Predictions of a model fitted to DFT for known or invented materials (not calculations).

ML-r²SCAN run on Ba2Mn(OH)6 (space group P21/c), (001)-oriented surface, from the bulk band edges finished: IP = 3.4 eV